Learned estimates of DFT results for possibly hypothetical materials (not first-principles results).

| Crystal | Symmetry | Case | Theory | Remark | Result |
|---|---|---|---|---|---|
| La2O3 | P-3m1, trigonal | Co substitutional on La | ML-HSE06 | further charges may be stable | ε(−/0) − Ev 2.06 eV |
| Ba0.5Ca0.5GeO3/sodium antimonate heterostructure, (001) orientation, at the in-plane lattice constant of Y0.5Bi0.5GaO3 | - | - | an ML model of a dielectric-dependent hybrid with spin–orbit coupling | this method failed a lab check | electron barrier from Ba0.5Ca0.5GeO3 into NaSbO3 0.44 eV |
| amorphous N-B-Ta (39 at.% B and 14 at.% Ta, balance N, 2.961 g/cc) | - | - | ML-r²SCAN+rVV10 | a learned potential made the glass | formation energy per atom (E_form) -0.88 eV/atom |
| Sr2NiAs2 | I4/m, tetragonal | - | ML-r2SCAN | - | bulk elastic modulus 54 GPa |
| InGaAs (In content 68.75%)/InAlAs (In content 56.25%) heterostructure, (001) orientation, at the in-plane lattice constant of AlP0.3125Sb0.6875 | - | - | ML-HSE06 with spin–orbit coupling | this method failed a lab check | electron barrier from In0.6875Ga0.3125As into In0.5625Al0.4375As 0.54 eV |
| Mo3Sb | Pm-3n | Sb and Mo on each other's sites, charge: 0 | ML-r2SCAN | - | formation energy of a close antisite pair 2.79 eV |
| 1L tin disulfide supported on dicalcium nitride | - | - | ML-r²SCAN+rVV10 | - | energy per unit area to separate the interface into unrelaxed slabs 2.87 J m-2 |
| Co3AlSi5 | Imm2, orthorhombic | - | ML-r²SCAN, quasi-harmonic to first order | - | average linear CTE at 300 K (r2SCAN) 8.2 10⁻⁶/K |
| CaLa2Au | P-3m1, trigonal | - | ML-r2SCAN | - | estimated energy gap 0.00 eV |
| Li in Au at 600 K | - | - | ML-r2SCAN | - | grain-boundary segregation free energy ΔG_seg -0.08 eV |
| CuMgGaSe3 | Cc | (11-1) surface | ML-r²SCAN+rVV10 | - | E_surf 0.57 J m-2 |
| KBiSe2 | P-1 | (010) surface | an ML model of the study of adsorption in HSE06+D4 (starting from r²SCAN+rVV10's structures) | - | ΔE_H* (HSE06+D4) 1.01 eV |